{"compound": "AsLaSi", "space_group": "Pnma", "method": "ML-r2SCAN", "remark": "without LO-TO splitting", "top zone-centre optical mode [cm⁻¹]": 382}
{"compound": "Mg4MnO4N", "space_group": "I4/mmm", "method": "ML-r2SCAN", "remark": "without LO-TO splitting", "top zone-centre optical mode [cm⁻¹]": 656}